Estimated by a model fitted to DFT

With ML-predicted r2SCAN+rVV10, we obtain for the monoclinic Pt3Si(11-1)/MAX-phase Ti2AlN(0001) interface a work of separation of 5.32 J/m².
Calculations on the tetragonal NbP(001)/cubic LaNi2(100) interface with ML-predicted r2SCAN+rVV10 yield a work of separation of 3.35 J/m².
Calculations on the α-Ga(100)/cubic YB12(111) interface with ML-predicted r2SCAN+rVV10 yield a work of separation of 2.69 J/m².
With ML-predicted r2SCAN+rVV10, we obtain for the tetragonal Zr5Te4(100)/cubic ZrB12(110) interface a work of separation of 1.83 J/m².
Calculations on the bcc Nb(110)/orthorhombic NiSi(001) interface with ML-predicted r2SCAN+rVV10 yield a work of separation of 4.13 J/m².
Calculations on the rhombohedral PdCoO2(01-12)/hexagonal Ru2B3(10-10) interface with ML-predicted r2SCAN+rVV10 yield a work of separation of 3.17 J/m².
With ML-predicted r2SCAN+rVV10, we obtain for P63/mmc Mg(0001) on Pnma Cr3C2(001) a work of separation of 2.5 J/m².
With ML-predicted r2SCAN+rVV10, we obtain for the fcc Rh(111)/1:2 ordered perovskite Ba3MgNb2O9(0001) interface (remark: this method failed a lab check: work of separation) a work of separation of 1.23 J/m².